Predictions of a model fitted to DFT for real and hypothetical materials

Compound & Space group & System & Method & E$_{ads}$ of NH$_3$ (r2SCAN) [eV] \\
\hline
Y2Pd4InSn & C2/m & (101) surface & ML-r2SCAN meta-GGA & -1.0 \\